Properties predicted by machine learning for possibly hypothetical materials (not simulated directly):

ML-r2SCAN+rVV10 run on Zn₂V₂O₇ (zinc pyrovanadate) in C2/c, monoclinic finished: estimated bandgap = 2.8 eV
ML-r2SCAN run on CoCu₅In₂ in Cmmm, orthorhombic finished: estimated bandgap = 0.0 eV